Machine-learning estimates.

[ML-r²SCAN] Li₂CaSiC₂ [No. 122]: E_form = -0.12 eV atom⁻¹